Estimates for ideal, clean interfaces

Q: What does surrogate r2SCAN+rVV10 give for P63/mmc V2AlC(10-10) grown on I-42m Cu2ZnGeSe4(101) (remark: this method failed a lab check: work of separation)?
A: The work of separation (WoS) is 1.58 J/m^2.

Q: What does surrogate r2SCAN+rVV10 give for I4/mmm In(101) grown on R-3c InF3(0001) (remark: this method failed a lab check: work of separation)?
A: The work of separation (WoS) is 0.62 J/m^2.